Compound  Space group  Case  Method  Remark  Result
GdRu₃C₂  P6/mmm  -  ML-DFT-r2SCAN  -  size of the spin polarisation at Fermi level 17.0 %
Sr₂PdZr₄Si₃  P4̄m2  -  ML-DFT-r2SCAN  -  permittivity at 633 nm (ε2) 15.5
TaV₂Ir  P4₂/mmc  -  ML-DFT-r2SCAN  -  permittivity at 633 nm (ε1) -5.2
Ba2AuNb7  P4mm  -  ML-DFT-r2SCAN  -  volume 24.6 Å³ per atom
Li₂CoSeO₄  P2/m  -  ML-r2SCAN+U  -  estimated least direct gap 2.33 eV
Nd₂GaCu₂Ir₇  P4₂/mmc  -  ML-DFT-r2SCAN  4f moments left out  spin polarisation of current 7 %
Sb(0001) coating on HfGeO₄(001) (scheelite structure)  -  -  ML-r2SCAN+rVV10  this method failed a lab check  work of adhesion (at most twice the metal's surface energy) 0.307 J/m²
BaSi  Cmcm  -  ML-DFT-r2SCAN  -  elastic constant (C11) 71 GPa
Cs₃TbF₆  Fm3̄m  -  ML-r2SCAN shifted to the HSE06 gap  -  onset of direct absorption at 1 per μm 8.19 eV
V₂Ni₃Pt₄  C2/m  -  ML-DFT-r2SCAN  -  states at Fermi level 0.85 per eV per atom
Cs₂SrPbSb₂  Pmc2₁  -  ML-DFT-HSE06  -  estimated least direct gap with spin-orbit coupling 0.55 eV
ZrW₂Ge₄  Immm  -  ML-DFT-r2SCAN  -  elastic constant (C66) 124.0 GPa
Nb₄Co₅Sn₅  I4̄  -  ML-DFT-r2SCAN  -  hole mass (in the ab plane) 2.83 m_e
La₂CoGe₂  P4/mbm  -  ML-DFT-r2SCAN  -  highest plasma frequency 2.16 eV
RaLu2Sc2Os3N4  R-3m  -  ML-DFT-r2SCAN  -  interband ε2 (1.5 eV) 16.8
NaHgF₄  C2/m  at 300 K  ML-DFT-r2SCAN  -  lattice thermal diffusivity 0.79 mm²/s
La5Au6Al  Immm  -  ML-DFT-r2SCAN  -  absorption of a small sphere in water (700 to 1350 nm) 5.23 μm²/μm³
RbCe₂Sc₂Ru₂As₂O₅  I4/mmm  -  ML-DFT-r2SCAN  -  volume 16.7 Å³ per atom
Mo₃O₂S₄  P3m1  -  ML-r2SCAN+rVV10 and r2SCAN  -  mean longitudinal polar phonon 54.5 meV
Na₄Y₂Ga₂Si₄PdPt₂  P4mm  -  ML-DFT-r2SCAN  -  permittivity at 633 nm (ε1) 1.8
Nd₂NBr₃  Pbcn  (110) surface plane  ML-DFT-r2SCAN  4f levels left out  estimated gap at face 3.45 eV
MgZn₃₁O₁₆Se₁₆  C2  -  ML-DFT-r2SCAN  -  strongest infrared line 404 cm-1
Mg₁₀Ni₃O₁₆  C2/m  at 300 K  ML-r2SCAN+U  -  lattice thermal conductivity in 100 nm grains 10.4 W/(m K)
Fe₆OsCl₁₀  P1̄  -  ML-DFT-HSE06  -  estimated band gap with spin-orbit coupling 1.81 eV